Values estimated by a neural network for possibly hypothetical materials (not simulated directly)

With ML-r2SCAN+rVV10, we obtain for the (10-4) surface of KTl2LaBr6 (space group P21/c) a surface energy of 0.23 J/m2.

Calculations on amorphous Si57Te20Se23 with ML-r2SCAN+rVV10 (remark: a learned potential made the glass) yield a density of 3.52 g/cm³.

Calculations on LaY5Mg6 (space group Cmmm, No. 65) with ML-r2SCAN meta-GGA yield a predicted band gap of 0.00 eV.

With ML-r2SCAN meta-GGA, we obtain for Ca0.61Ti0.24Si0.08In0.07O1.355 glass (remark: a learned potential made the glass) a static dielectric constant of 14.6.

Calculations on Bi_Ge in Al6Ge5 (space group R-3c, No. 167) with ML-r2SCAN with HSE06 band edges (remark: further charges may be stable) yield a transition level above valence band (+1/0) of 0.81 eV.

With ML-r2SCAN+rVV10 with HSE06 band edges, we obtain for Fd-3m Ca2Ta2O7(100) on I-4 Cu2ZnSnS4(100) a valence offset (film less substrate) of -1.08 eV.

With ML-r2SCAN meta-GGA, we obtain for Au6Ga5 (space group Cm, No. 8) a predicted band gap of 0.00 eV.

Calculations on the YSb–diamond(110) interface with ML-r2SCAN meta-GGA yield an interface energy of 4.32 J/m².

Calculations on an a-Hf0.9La0.1O1.95/GaSb gate stack with ML-r2SCAN with hybrid band edges (remark: a learned potential made the glass; this method failed a lab check) yield an electron barrier of 2.33 eV.

With ML-r2SCAN+rVV10 with HSE06 band edges, we obtain for Pb-ended PbTiO3(100) with a RuAl(110) overlayer an electron barrier of 1.08 eV.

Calculations on chalcopyrite AgAlTe2(101) grown on tetragonal BiOI(001) with ML-r2SCAN+rVV10 (remark: this method failed a lab check) yield a work of separation of 0.14 J/m².

With ML-r2SCAN with HSE06 band edges, we obtain for the HfIr3–Si(001) interface, with interfacial As (remark: this method failed a lab check) an electron barrier of 0.43 eV.